NaHP<sub>2</sub>O<sub>6</sub> (C2/c, No. 15) by ML-r²SCAN => hole mass 11.1 m_e
La5SbPd3Rh20W3 (Fmm2) by ML-r²SCAN => estimated band gap 0.00 eV
GaSb<sub>0.4375</sub>As<sub>0.5625</sub>/AlSb<sub>0.9375</sub>As<sub>0.0625</sub> interface, coherently strained to (001)-oriented InP by ML-HSE06 + spin-orbit coupling (remark: this method failed a lab check) => electron barrier from the first layer into the second 0.41 eV
amorphous Al<sub>29.2</sub>B<sub>10.8</sub>O<sub>60</sub> by ML-r²SCAN+rVV10 (remark: a learned potential made the glass) => Young's modulus 131 GPa
SrMn<sub>2</sub>AsP (I4mm, No. 107) by ML-r²SCAN and r²SCAN+rVV10 => electronic permittivity 11.6
Ge/Sn<sub>0.03125</sub>Ge<sub>0.96875</sub> interface, coherently strained to (001)-oriented GaP by ML-HSE06 + spin-orbit coupling (remark: this method failed a lab check) => electron barrier from the first layer into the second -0.11 eV
AgTeO3 (P21/m) by ML-HSE06 => estimated band gap 2.68 eV
Sr<sub>4</sub>Ga<sub>4</sub>SnSe<sub>12</sub> (P-42<sub>1</sub>c, No. 114) by ML-r²SCAN and r²SCAN+rVV10 => static dielectric constant 12.0
Mn4Fe13Co13Ni4Ru4 (R3m) by ML-r²SCAN => bulk modulus 190 GPa
Pd<sub>7</sub>Au<sub>4</sub> (P-1, No. 2), (001) surface by ML-r²SCAN => work function 5.29 eV
Cr<sub>2</sub>MnAs<sub>2</sub> (Imm2, No. 44) by ML-r²SCAN+rVV10 => bulk modulus 73 GPa
Rb<sub>6</sub>Na<sub>2</sub>Li<sub>13</sub>Er<sub>2</sub>I<sub>27</sub> (Pnma, No. 62) by ML-HSE06 => electronic permittivity 3.39
K<sub>2</sub>N<sub>2</sub>I (C2/m, No. 12), (101) surface by ML-r²SCAN+rVV10 => surface energy 0.23 J/m2
amorphous Fe28Ta39Ti24P9 by ML-r²SCAN (remark: a learned potential made the glass) => density 10.86 g/cm³
amorphous tungsten-potassium (52 at.% W and 48 at.% K) by ML-r²SCAN (remark: a learned potential made the glass; the modulus is about 15% above a fully relaxed glass's) => Young's modulus 24.7 GPa
ZrWO4 (P-421m) by ML-r²SCAN => estimated band gap 0.03 eV
Pt<sub>3</sub>InSn (R-3m, No. 166), (10-11) surface by ML-r²SCAN => surface energy 1.14 J/m2
AlP (P6<sub>3</sub>mc, No. 186), Ca incorporated on the Al sublattice, at the allowed chemical potentials that minimize its formation energy by ML-r²SCAN+rVV10 with HSE06 band edges (remark: further charges may be stable) => formation energy with Fermi level in mid gap 2.08 eV
AuNb<sub>2</sub>Te<sub>4</sub> (I2<sub>1</sub>2<sub>1</sub>2<sub>1</sub>, No. 24), (110) surface by ML-PBEsol => work function 4.76 eV
La<sub>5</sub>Si<sub>3</sub> on 3C-SiC(100) by ML-r²SCAN => interface energy 1.53 J/m²
amorphous nickel-tantalum-silicon (64 at.% Ni, 7 at.% Ta and 29 at.% Si) by ML-r²SCAN (remark: a learned potential made the glass) => density 8.49 g/cm³
P63/mmc MoSe2(0001) on Cm InGa3N4(010) [wurtzite (11-20)] by ML-r²SCAN+rVV10 with HSE06 band edges => valence offset (film less substrate) 0.49 eV
IrPSe (P2<sub>1</sub>3, No. 198), (221) surface by ML-r²SCAN => surface energy 1.82 J/m2
K2CaYO6 (Fm-3m) by ML-HSE06 => formation energy -1.89 eV/atom